Approximate values: calculated results with some random noise added.

The approximate r2SCAN with HSE06 band edges result for the ΦBn of ZrNi3 on ZnO(10-10) (remark: this method failed its lab check) is -0.4 eV.
Turning to PdPb2 on AlGaN2(0001) (remark: this method failed its lab check), the approximate r2SCAN with HSE06 band edges ΦBn amounts to 1.4 eV.
Approximate r2SCAN+rVV10 with HSE06 band edges ΦBn for a Sr2Ru3O10(100)/SrBi2Ta2O9(110) stack (remark: this method failed a lab check: a barrier's change between two metals on one substrate): about 2.16 eV.
The approximate r2SCAN+rVV10 with HSE06 band edges ΦBn for a NdMg2(110)/LaCuOSe(100) stack (remark: this method failed a lab check: a barrier's change between two metals on one substrate; 4f levels left out) is about 1.32 eV.
What does approximate r2SCAN+rVV10 with HSE06 band edges give for the ΦBn of an AlTi4N3(0001)/NaRhO2(0001) stack (remark: this method failed a lab check: a barrier's change between two metals on one substrate)? 2.72 eV.
The value we adopt for the approximate r2SCAN with HSE06 band edges ΦBn of ZrIr2 on 4H-SiC(0001) (remark: this method failed its lab check) is 1.28 eV.
The predicted ΦBn for a film of Pt3Ga on AlN(000-1) (remark: this method failed its lab check), using approximate r2SCAN with HSE06 band edges, is about 3.3 eV.
Approximate r2SCAN+rVV10 with HSE06 band edges | monolayer SnS2 on Y(0001) (remark: the sheet didn't stay whole; this method failed a lab check: a barrier's change between two contacts, against spectra) | ΦBn | about 1.21 eV
In approximate r2SCAN with HSE06 band edges, the ΦBn associated with a film of ZrZn2 on ZnO(0001) (remark: this method failed its lab check) is -1.43 eV.
Using approximate r2SCAN with HSE06 band edges, we find that the ΦBn for a film of NbAl3 on GaN(0001) (remark: this method failed its lab check) is about 0.3 eV.
